Note: every value here is a machine-learned estimate of the named method's result; none was calculated or measured. Some random noise has been added.

Our estimated HSE06 estimate of the binding energy (cost of moving the two defects far apart, all species neutral) for the 1NN complex of a vacancy on the Zr sublattice with one Mo atom in place of a host Zr atom in zircon, ZrSiO4 is about 3.0 eV.
In the case of the Te monovacancy in the first coordination shell of the Pt-on-Cd substitution in CdTe, the complex binding energy (sum of the two neutral formation energies minus that of the neutral pair) from estimated HSE06 is 1.27 eV.
The estimated r2SCAN functional places the bulk-to-interface segregation energy for substitutional Zn on the Si site at the interface that Si(001) forms with amorphous SiO2 (remark: an idealized interface; a learned potential made the glass) at -0.31 eV.
We report the estimated HSE06 neutral-pair binding energy for In0.5Ga0.5As, with In and Ga in alternate (001) planes (the real alloy is mostly random) containing the Mg-on-Ga substitution and one W atom in place of a host Ga atom as nearest neighbours as 0.56 eV.
Checked the estimated HSE06 interstitial-to-cluster binding energy for the defect in germanium made by adding an extra Mn atom between lattice sites to a vacancy whose nearest neighbours include four C (remark: all defects neutral) and got about 3.36 eV.
Checked the estimated r2SCAN interfacial work of separation for Pt(111) on LaInO3(001) (orthorhombic perovskite structure) with 2.1e14 atoms/cm² of S where the two meet (remark: not checked against measurements) and got 0.6 J/m2.
The neutral-pair binding energy obtained with estimated HSE06 for a single B interstitial next to a single Sb atom replacing Al in α-Al2O3 is 1.6 eV.
The estimated HSE06 binding energy (neutral pair relative to its separate neutral parts, positive if bound) for the nearest-neighbour pair of Sr at a site normally held by Si and Se occupying one Si site in SiGe (F-43m) is about 1.7 eV.
